Machine-learning estimates, not calculations

Within surrogate HSE06, a nearest-neighbor pair of a N_i interstitial and P replacing a C atom in diamond is found to have a binding energy at E_F = the conduction band's bottom of 1.56 eV.
The P-on-Zr substitution with an extra Cr atom between lattice sites as its nearest neighbour in monoclinic ZrO2 (P21/c) was studied in estimated HSE06, where its E_B (neutral) equals 1.88 eV.
Within ML-estimated HSE06, a complex of Na replacing a Ga atom and a Ni atom at an interstitial site in zinc-blende GaAs is found to have an equilibrium binding energy at the conduction band's bottom of 0.38 eV.
The vanadium interstitial complexed with the H interstitial in beta-Si3N4 was studied in surrogate HSE06 hybrid DFT, where its Eb for H(i) (q = -1) + vanadium(i) (q = -1) → (H(i)–vanadium(i)) (q = -2) (positive if bound) equals 0.38 eV.
A nearest-neighbor pair of a Ge atom occupying a B site and a Be atom occupying a B site in bulk hexagonal BN was studied in ML-predicted HSE06, where its binding energy (positive if they attract) (Be_B(-1) + Ge_B(-1) → Be_B–Ge_B(-2)) equals -0.38 eV.
Within ML-predicted HSE06, the Mo_Hf-Sn_Si complex in hafnon, HfSiO4 is found to have a binding energy for E_F pinned at mid-gap of 0.21 eV.
A complex of tellurium replacing a germanium atom and titanium in place of one germanium atom in germanium was studied in ML-HSE06, where its binding energy in the neutral charge state equals 0.27 eV.
Within ML-predicted HSE06, the In_Ga-Co_i complex in alpha-GaN is found to have a reaction energy gain for In_Ga(0) + Co_i(+3) → In_Ga–Co_i(+3) of -0.01 eV.
A vacancy of O next to interstitial Li in α-Al2O3 was studied in estimated HSE06, where its energy released by the reaction v_O(0) + Li_i(-1) → v_O–Li_i(-1) equals 2.55 eV.
Within ML-HSE06, the B_Mg-Fe_i pair in B1 MgO is found to have a binding energy associated with B_Mg(+1) + Fe_i(+2) → B_Mg–Fe_i(+3) of 0.7 eV.
Sb at a Si site beside substitutional Pt on the C sublattice in 4H-SiC was studied in ML-predicted HSE06, where its binding energy (positive if they attract) (Pt_C(0) + Sb_Si(+1) → Pt_C–Sb_Si(+1)) equals 0.36 eV.
Within surrogate HSE06, a complex of an extra, interstitial cobalt atom and an extra, interstitial hydrogen atom in diamond cubic Si (Fd-3m) is found to have an association energy for Co_i(+1) + H_i(-1) → Co_i–H_i(0) of 1.27 eV.